# Predictions of a model fitted to DFT for real and hypothetical materials

body-centered cubic Nb, dilute Sr impurity
functional: ML-r2SCAN
enthalpy of dissolution of the solute from its elemental form: 3.37 eV